Task: estimate the ML-r2SCAN result for BaCaSc4O8 (Imm2).
Answer: static k value 22.4

Task: estimate the ML model of the study of adsorption in HSE06 (starting from r2SCAN's structures) result for the DyCo4Ag(111) surface (F-43m).
Answer: ΔE_H* (HSE06) -0.73 eV

Q: What does ML-r2SCAN+rVV10 give for Si2N2O (110) covered by Ca (111) (remark: this method failed a lab check)?
A: The reversible work per unit area to separate the interface into two free surfaces is 2.34 J/m^2.

Q: What does ML-HSE06 give for SrB2Se4 (Cccm)?
A: The ε∞ is 5.48.

Q: What does an ML model of a dielectric-dependent hybrid with spin–orbit coupling give for the SrTiO3/Sr0.5Pb0.5SnO3 heterojunction on SrTiO3(001) (remark: this method failed a lab check)?
A: The conduction band offset Ec(Sr0.5Pb0.5SnO3) − Ec(SrTiO3) is 0.31 eV.

Q: What does ML-r2SCAN+rVV10 give for V6Co7Bi7 (P1)?
A: The predicted Eg is 0.07 eV.

Q: What does ML-HSE06 give for the ordered Cs0.5Rb1.5AgAs(101) surface (Pm) (from the bulk band edges)?
A: The valence band maximum below the vacuum level is 2.42 eV.

Q: What does ML-r2SCAN give for AcMgPbI (R-3m)?
A: The E_f is -0.97 eV atom⁻¹.

Task: estimate the ML-r2SCAN result for a largely disordered RuSr/a-ZrO2 stack (remark: a learned potential made the glass).
Answer: unrelaxed interfacial separation energy per unit area 3.66 J/m^2

Q: What does ML-r2SCAN give for LiErTi2O6 (Pmn21) (remark: 4f levels left out)?
A: The predicted Eg is 3.29 eV.

Q: What does ML-r2SCAN give for Sc4Ni3Au (R-3m)?
A: The bulk modulus is 115 GPa.

Q: What does ML-r2SCAN+rVV10 give for Pd (100) on a Ca4P2O (001) substrate (remark: this method failed a lab check)?
A: The work per unit area to separate the interface into two free surfaces is 2.17 J/m^2.

Task: estimate the ML-r2SCAN result for SrPrNiBiSe5 (P-1) (remark: without LO-TO splitting).
Answer: highest optical phonon frequency at Γ 218 1/cm

Task: estimate the ML-r2SCAN result for a crystalline Nb3Ru/a-Al2O3 stack, with 7 interfacial O atoms per nm² (remark: a learned potential made the glass).
Answer: unrelaxed interfacial separation energy per unit area 2.15 J/m^2

Q: What does ML-r2SCAN give for Ba2ZrO4 (Pnma) (remark: without LO-TO splitting)?
A: The highest optical phonon frequency at Γ is 738 1/cm.

Q: What does ML-r2SCAN give for non-crystalline As0.5Si0.38Te0.12 (remark: a learned potential made the glass)?
A: The total dielectric constant (electronic + ionic) is 14.0.